ML-DFT-r2SCAN predicts that ZnHfOx glass (Zn:Hf = 82:18) (remark: a learned potential made the glass) has a dielectric constant κ (static) of 14.4.